{"compound": "silver indium disulfide", "space_group": "Cm", "system": "In antisite on the S site (InS)", "method": "ML-HSE06 hybrid DFT", "remark": "further charges may be stable", "transition level above valence band (0/-1) [eV]": 1.21}
{"compound": "hafnium strontium magnesium titanium oxide glass (Hf₀.₄₆Sr₀.₂₃Mg₀.₁₉Ti₀.₁₂O₁.₅₈)", "method": "ML-r2SCAN with HSE06's shift", "remark": "a learned potential made the glass; this method failed a lab check", "predicted Tauc gap [eV]": 4.64}